* yttrium scandium telluride YScTe₃ (R-3): ML-r2SCAN+rVV10 electron effective mass m* 1.01 m_0
* potassium lead indium chloride KPb₂InCl₆ (R3): ML-r2SCAN+rVV10 electron effective mass m* 1.40 m_0
* rubidium strontium beryllium hydride Rb₂SrBeH₆ (P-1): ML-r2SCAN electron effective mass m* 0.72 m_0
* Cs3Sc(AsO4)2 (P-3m1): ML-r2SCAN electron effective mass m* 0.64 m_0
* Mg₁₅H₁₃Br₂MnCo₃ (P-1): ML-r2SCAN+rVV10 electron effective mass m* 1.57 m_0
* Sr₄MgSiTe₂Se (P6₃/mmc): ML-r2SCAN+rVV10 electron effective mass m* 0.42 m_0
* Ca₁₀Al₃O₁₂(SO₄)₃F₂ (P-6): ML-r2SCAN electron effective mass m* 10.0 m_0
* rubidium gold sulfide RbAuS₂ (P4/mbm): ML-r2SCAN+rVV10 electron effective mass m* 0.80 m_0
* lithium scandium neptunium selenide Li₃Sc₂NpSe₆ (C2/m): ML-r2SCAN+rVV10 electron effective mass m* 0.57 m_0
* barium yttrium telluride BaY₂Te₄ (I-42d): ML-r2SCAN+rVV10 electron effective mass m* 0.66 m_0
* C₃₀H₃₀CoF₆Se₆O₂ (P-1): ML-r2SCAN+rVV10 electron effective mass m* 11.8 m_0
* Ba₂Hf₂Te₃Pb₂O₁₉ (P2₁/m): ML-r2SCAN electron effective mass m* 0.63 m_0